Surrogate-model predictions for possibly hypothetical materials (not first-principles results):

Compound; Space group; Case; Functional; Remark; Result
La7Ga2Si6Ge; C2/m; -; ML-r²SCAN; -; shear modulus 42.8 GPa
LuIr3 on diamond(110); -; -; ML-r²SCAN with HSE06 band edges; this method failed a lab check; electron barrier 4.19 eV
monoclinic Zn2MnV3O11; P2_1/c; (010)-oriented surface; ML-r²SCAN; -; ionization potential 6.85 eV
triclinic Fe6MoS3I3Br6; P-1; -; ML-r²SCAN+U+rVV10; without LO-TO splitting; highest zone-center phonon 387 cm-1
orthorhombic Y2Zr5Sc5Zn12; Immm; -; ML-r²SCAN; without LO-TO splitting; highest zone-center phonon 237 cm-1
amorphous (ZnO)0.551(In2O3)0.254(Lu2O3)0.196; -; -; ML-r²SCAN+rVV10; a learned potential made the glass; Young's modulus 102 GPa
Mg(10-10)/AlN(10-10), coincidence cell 4; -; -; ML-r²SCAN+rVV10 with HSE06 band edges; this method failed a lab check; electron barrier 2.70 eV
amorphous Y0.76B0.24O0.8N0.47; -; -; ML-r²SCAN+rVV10; a learned potential made the glass; density 4.72 g/cm³
La2ZnO4; Pnma; -; ML-r²SCANh; without LO-TO splitting; highest zone-center phonon 669 cm-1
amorphous GaO0.45N0.7; -; -; ML-r²SCAN+rVV10; a learned potential made the glass; density 5.35 g/cm³
LaCu4Au; F-43m; (110) surface; ML-r²SCAN; -; work function 3.65 eV
orthorhombic Ba3Au4In4; Immm; -; ML-r²SCAN; -; bulk modulus 50.5 GPa